Estimated by a model fitted to DFT

Task: estimate the estimated r2SCAN+rVV10 result for Im-3m Nb(110) grown on I-42d CuPN2(100) (remark: this method failed a lab check: work of separation).
Answer: work of separation 3.65 J/m²

Q: What does estimated r2SCAN+rVV10 give for P42/mnm RuO2(100) on P4/nmm PbBrF(001) (remark: this method failed a lab check: work of separation)?
A: The work of separation is 0.28 J/m².

Task: estimate the estimated r2SCAN+rVV10 result for P4/mmm FePt(101) grown on Pm-3m ScPt(111).
Answer: work of separation 3.16 J/m²

Task: estimate the estimated r2SCAN+rVV10 result for Cmcm YGe(001) grown on Fddd RuGa2(001) (remark: this method failed a lab check: work of separation).
Answer: work of separation 2.29 J/m²

Q: What does estimated r2SCAN+rVV10 give for Pm-3n V3Sn(110) on Pbcn V2C(010)?
A: The work of separation is 6.14 J/m².

Q: What does estimated r2SCAN+rVV10 give for R-3m RbDyS2(10-11) on I-42d AgGaS2(110)?
A: The work of separation is 0.57 J/m².

Q: What does estimated r2SCAN+rVV10 give for P63/mmc Ta2GaC(0001) on Fm-3m CaSe(100) (remark: this method failed a lab check: work of separation)?
A: The work of separation is 1.23 J/m².

Q: What does estimated r2SCAN+rVV10 give for Sc(0001) on a M′-fergusonite-type YTaO4(010) substrate (remark: this method failed a lab check: a work of adhesion's change between two substrates)?
A: The work of separation is 1.7 J/m².

Task: estimate the estimated r2SCAN+rVV10 result for R3m NiS(02-21) on R-3m KLuS2(10-14) (remark: this method failed a lab check: work of separation).
Answer: work of separation 0.66 J/m²

Task: estimate the estimated r2SCAN+rVV10 result for F-43m TiCoSb(110) grown on Fd-3m CoCr2O4(110).
Answer: work of separation 2.7 J/m²

Task: estimate the estimated r2SCAN+rVV10 result for P3221 CaIr2P2(10-10) grown on Pm-3m Ca3BiN(100).
Answer: work of separation 1.58 J/m²

Q: What does estimated r2SCAN+rVV10 give for Cmce CoGe2(110) grown on Pm-3m FeCo(110)?
A: The work of separation is 3.61 J/m².

Q: What does estimated r2SCAN+rVV10 give for Cmcm ScSi(010) grown on Fd-3m NdMg2(111)?
A: The work of separation is 1.77 J/m².

Q: What does estimated r2SCAN+rVV10 give for Pm-3m MgPd(110) grown on P63/mmc Ta2GaC(0001)?
A: The work of separation is 3.49 J/m².

Q: What does estimated r2SCAN+rVV10 give for Pm-3m FeRh(110) grown on I4/mmm Ba2ZrS4(001) (remark: this method failed a lab check: work of separation)?
A: The work of separation is 1.31 J/m².

Q: What does estimated r2SCAN+rVV10 give for I41/amd Sn(100) on C2/m Nb6C5(110)?
A: The work of separation is 2.23 J/m².